These calculated values have been blurred a little, so none is exact

Compound; Symmetry; Case; Method; Binding energy (positive if they attract) (Ti_Hf(-2) + Zr_Hf(0) → Ti_Hf–Zr_Hf(-2)) [eV]
monoclinic HfO2; P21/c; one Ti atom in place of a host Hf atom adjacent to a single Zr atom replacing Hf; approximate HSE06; 0.7